Approximate values from a learned model for materials that may not exist (not calculations).

* Sr4Sb2O (I-42d), at 300 K: ML-r²SCAN frequency ω at which the normalized cumulative κ$_{L}$ reaches 90% 131 1/cm
* Rb2GdScO4 (Pnnm), at 300 K: ML-r²SCAN+rVV10 frequency ω at which the normalized cumulative κ$_{L}$ reaches 90% 215 1/cm
* In$_{2}$NCl$_{3}$ (#60), at 300 K: ML-r²SCAN frequency ω at which the normalized cumulative κ$_{L}$ reaches 90% 257 1/cm
* TlZn$_{4}$P$_{3}$N$_{8}$ (#125), at 300 K: ML-r²SCAN frequency ω at which the normalized cumulative κ$_{L}$ reaches 90% 304 1/cm
* PbSn3O8 (P2), at 300 K: ML-r²SCAN+U frequency ω at which the normalized cumulative κ$_{L}$ reaches 90% 158 1/cm
* ordered NaMg$_{4}$Sb$_{1.5}$As$_{1.5}$ (#1), at 300 K: ML-r²SCAN+rVV10 frequency ω at which the normalized cumulative κ$_{L}$ reaches 90% 126 1/cm
* LiF3 (P321), at 300 K: ML-r²SCAN frequency ω at which the normalized cumulative κ$_{L}$ reaches 90% 217 1/cm
* Ba3DyInS6 (R-3c), at 300 K: ML-r²SCAN+rVV10 frequency ω at which the normalized cumulative κ$_{L}$ reaches 90% 109 1/cm
* TiPd$_{7}$O$_{16}$ (#25), at 300 K: ML-r²SCAN frequency ω at which the normalized cumulative κ$_{L}$ reaches 90% 201 1/cm
* Ba$_{2}$Al$_{2}$Se$_{5}$ (#62), at 300 K: ML-r²SCAN+rVV10 frequency ω at which the normalized cumulative κ$_{L}$ reaches 90% 81 1/cm
* Rb$_{2}$ZnP$_{2}$O$_{7}$ (#136), at 300 K: ML-r²SCAN frequency ω at which the normalized cumulative κ$_{L}$ reaches 90% 149 1/cm
* CoFeInO$_{4}$ (#74), at 300 K: ML-r²SCAN+U frequency ω at which the normalized cumulative κ$_{L}$ reaches 90% 146 1/cm
* HfTa(VO$_{4}$)$_{3}$ (#161), at 300 K: ML-r²SCAN frequency ω at which the normalized cumulative κ$_{L}$ reaches 90% 317 1/cm
* NaNd3Hg3GeS10 (P-1), at 300 K: ML-r²SCAN frequency ω at which the normalized cumulative κ$_{L}$ reaches 90% 86 1/cm
* Mg$_{2}$SeF$_{2}$ (#166), at 300 K: ML-r²SCAN+rVV10 frequency ω at which the normalized cumulative κ$_{L}$ reaches 90% 215 1/cm
* Li3GdAs2O6 (P-3m1), at 300 K: ML-r²SCAN frequency ω at which the normalized cumulative κ$_{L}$ reaches 90% 130 1/cm